Surrogate-model predictions

Al2O3 (space group R-3c), C migration by the interstitial mechanism, corundum, charge 0 by surrogate HSE06 -> migration barrier 2.59 eV
CaF2 (space group Fm-3m), Ta on Ca's site next to interstitial N by ML-predicted HSE06 -> binding energy (positive if they attract) (Ta_Ca(+2) + N_i(-1) → Ta_Ca–N_i(+1)) 2.15 eV
monoclinic ordered Hf0.5Zr0.5O2 (space group Pc), defect pair of tungsten substituting for zirconium and lanthanum substituting for zirconium, atomically ordered alloy by ML-estimated HSE06 (remark: shallow levels aren't counted) -> transition level above valence band (+1/0) 3.31 eV
wurtzite aluminum nitride (space group P6_3mc), defect pair of a native nitrogen interstitial and beryllium substituting for aluminum by ML-predicted HSE06 -> binding energy (positive if they attract) (Be_Al(0) + N_i(+1) → Be_Al–N_i(+1)) 2.02 eV
MgO (space group Fm-3m), Ga on Mg's site next to interstitial Cr by ML-estimated HSE06 (remark: shallow levels aren't counted) -> transition level above valence band (+4/+3) 1.32 eV
4H-silicon carbide, defect pair of a native carbon interstitial and arsenic substituting for carbon by estimated HSE06 (remark: shallow levels aren't counted) -> transition level above valence band (0/-1) 2.32 eV
anatase TiO2 (space group I41/amd), Mg on Ti's site next to Si on Ti's site by ML-estimated HSE06 (remark: shallow levels aren't counted) -> transition level above valence band (0/-2) 1.32 eV
zinc-blende ZnTe, defect pair of the beryllium interstitial and fluorine substituting for tellurium by surrogate HSE06 (remark: shallow levels aren't counted) -> transition level above valence band (+1/-1) 1.74 eV